Surrogate-model predictions

crystal, space group, case, method, remark, result
rutile tin dioxide, P4₂/mnm, complex formed by C replacing O and Al replacing Sn, ML-estimated hybrid DFT (HSE06), shallow levels aren't counted, transition level above valence band (+5/+3) 1.67 eV
rhombohedral lanthanum aluminate, -, complex formed by N replacing O and Lu replacing La, ML-predicted hybrid DFT (HSE06), shallow levels aren't counted, transition level above valence band (+6/+4) 0.06 eV
bixbyite scandium oxide, -, complex formed by S replacing O and Al replacing Sc, ML-predicted hybrid DFT (HSE06), shallow levels aren't counted, transition level above valence band (+2/0) 2.05 eV
monoclinic hafnium oxide, -, complex formed by Sn replacing Hf and K replacing Hf, ML-hybrid DFT (HSE06), shallow levels aren't counted, transition level above valence band (-1/-3) 1.94 eV
InGaZnO4, P2/m, "As on O's site next to Na on Zn's site, an ordered alloy", ML-estimated hybrid DFT (HSE06), shallow levels aren't counted, transition level above valence band (+4/+2) 1.31 eV
wurtzite aluminum nitride, -, complex formed by Zr replacing Al and As replacing N, ML-estimated hybrid DFT (HSE06), shallow levels aren't counted, transition level above valence band (+2/+1) 0.74 eV
sinoite (disilicon dinitride oxide), -, complex formed by the Cu interstitial and F replacing N, ML-predicted hybrid DFT (HSE06), shallow levels aren't counted, transition level above valence band (-1/-3) 6.37 eV
cubic indium oxide, -, complex formed by the C interstitial and Al replacing In, ML-estimated hybrid DFT (HSE06), shallow levels aren't counted, transition level above valence band (+1/0) 2.53 eV
beta-gallium oxide, C2/m, complex formed by the O self-interstitial and a Ga monovacancy, ML-hybrid DFT (HSE06), shallow levels aren't counted, transition level above valence band (+2/+1) 1.04 eV
anatase TiO2, I41/amd, "interstitial Cr next to interstitial vanadium (V, which isn't a vacancy)", surrogate hybrid DFT (HSE06), shallow levels aren't counted, transition level above valence band (+7/+6) 1.21 eV
α-quartz SiO2, P3221, "Al on Si's site next to interstitial vanadium (V, which isn't a vacancy)", ML-estimated hybrid DFT (HSE06), shallow levels aren't counted, transition level above valence band (+2/+1) 0.07 eV
hafnon (hafnium silicate), -, complex formed by the K interstitial and Be replacing Si, ML-hybrid DFT (HSE06), shallow levels aren't counted, transition level above valence band (+1/0) 1.22 eV
antiferrodistortive strontium titanate, -, complex formed by N replacing O and As replacing Ti, ML-predicted hybrid DFT (HSE06), shallow levels aren't counted, transition level above valence band (+3/0) 1.59 eV
ceria (CeO₂), Fm3̄m, complex formed by the Fe interstitial and Ge replacing Ce, ML-estimated hybrid DFT (HSE06), shallow levels aren't counted, transition level above valence band (0/-1) 3.06 eV
monoclinic zirconia, -, complex formed by the Be interstitial and Sr replacing Zr, estimated hybrid DFT (HSE06), shallow levels aren't counted, transition level above valence band (0/-2) 4.67 eV
hexagonal boron nitride, -, complex formed by the K interstitial and a B monovacancy, ML-hybrid DFT (HSE06), shallow levels aren't counted, transition level above valence band (0/-1) 1.89 eV
wurtzite GaN, P63mc, In on Ga's site next to W on Ga's site, ML-estimated hybrid DFT (HSE06), shallow levels aren't counted, transition level above valence band (+3/+2) 1.21 eV
alpha-alumina, -, complex formed by the O self-interstitial and Na replacing Al, ML-estimated hybrid DFT (HSE06), shallow levels aren't counted, transition level above valence band (0/-1) 1.63 eV
4H-SiC, P63mc, Mg on Si's site next to interstitial F, ML-hybrid DFT (HSE06), shallow levels aren't counted, transition level above valence band (0/-1) 1 eV
3C-gallium phosphide, -, complex formed by the Cu interstitial and the C interstitial, surrogate hybrid DFT (HSE06), shallow levels aren't counted, transition level above valence band (0/-1) 1.23 eV
monoclinic ordered Hf₀.₅Zr₀.₅O₂, Pc, "complex formed by S replacing O and Ga replacing O, ordered alloy", ML-predicted hybrid DFT (HSE06), shallow levels aren't counted, transition level above valence band (-2/-3) 4.84 eV
hexagonal lanthanum oxide, -, complex formed by Zn replacing La and Si replacing La, surrogate hybrid DFT (HSE06), shallow levels aren't counted, transition level above valence band (-2/-4) 4.87 eV
cubic indium phosphide, F4̄3m, complex formed by the Co interstitial and Nb replacing In, ML-estimated hybrid DFT (HSE06), shallow levels aren't counted, transition level above valence band (+2/+1) 0.54 eV
C, Fd-3m, "S on C's site next to interstitial vanadium (V, which isn't a vacancy)", ML-predicted hybrid DFT (HSE06), shallow levels aren't counted, transition level above valence band (+3/+2) 0.62 eV